Calculated results with some random noise added

Formula, System, Method, Remark, Result
β-Ga2O3, nearest-neighbor pair of a Zr atom occupying a Ga site and N on the O site, approximate HSE06, -, +1/0 level below the conduction band minimum 2.39 eV
zinc-blende BAs, C_As-V_B complex, approximate HSE06, -, -1/-2 thermodynamic level below the CBM 0.17 eV
alpha-CaF2, substitutional Y on the Ca site as a nearest neighbour of interstitial H, approximate HSE06, the host may rearrange around Y_Ca–H_i(-1); the host may rearrange around Y_Ca–H_i(-2), -1/-2 thermodynamic level below the CBM 0.38 eV
wurtzite GaN, complex of indium on the gallium site and a gallium vacancy, approximate HSE06, In_Ga–v_Ga can rearrange into a lower defect, charge transition level (0/-1) below the conduction band minimum 2.07 eV
monoclinic HfO2, Sn on Hf's site, approximate HSE06, -, distance of the +1/0 level below the conduction band 5.83 eV
"crystalline InGaZnO4, with Ga and Zn ordered in rows", complex of a single Ga atom replacing Zn and N on the O sublattice at nearest-neighbour separation, approximate HSE06, Ga_Zn–N_O(+4) may not be converged, transition level below conduction band (+4/+1) 2.68 eV